crystal	space group	theory	remark	result
BeGa2Se4	Pnma	ML-r2SCAN, quasi-harmonic to first order	-	r²SCAN orientation-averaged coefficient of linear thermal expansion at 300 K 9.4 ppm/°C
Mn3Se2(Se2)3	R-3m	ML-r²SCAN	-	predicted electronic band gap 0.00 eV
ML HfSe2 supported on In(001)	-	ML-r2SCAN+rVV10	-	unrelaxed work of separation W_sep 0.43 J/m²
ML WSSe (S side down) supported on Au(111)	-	ML-r2SCAN+rVV10 with HSE06 band edges	this method failed a lab check	Schottky barrier height for electrons 0.62 eV
Ba0.5Ca0.5HfO3/LaScO3, (001) orientation, at the in-plane lattice constant of Ba0.5Ca0.5HfO3	-	an ML model of a dielectric-dependent hybrid + spin-orbit coupling	this method failed a lab check	conduction band offset of the second layer with respect to the first layer 0.64 eV
ML WS2–amorphous Al0.6Nd0.4O1.09N0.27 interface	-	ML-r2SCAN with hybrid band edges	a learned potential made the glass; this method failed a lab check; 4f levels left out	electron barrier height 2.54 eV
CoZnOS	P63mc	ML-r²SCAN	-	bulk modulus B 104 GPa
ordered Hg0.4Cd0.6Se	C2	ML-r²SCAN	-	hole eff. mass 0.74 m_0
CuAgCo(111) slab	F-43m	ML-r²SCAN	-	surface energy 1.18 J/m²
ThMn12-type DyTiFe11	Imm2	ML-r²SCAN	-	plasma energy 3.14 eV
ML WSi2N4 supported on NbN(100)	-	ML-r2SCAN+rVV10	-	unrelaxed work of separation W_sep 0.57 J/m²
MgPt3O7	Pmn21	ML-r2SCAN+U	-	G 60 GPa